Rough figures, taken from calculations and perturbed at random

approximate r2SCAN predicts that silicon diffusing interstitially in polar orthorhombic HfO2 (space group Pca2_1) (q = 0) has a migration energy barrier along the [0 0 1] direction of 1.53 eV.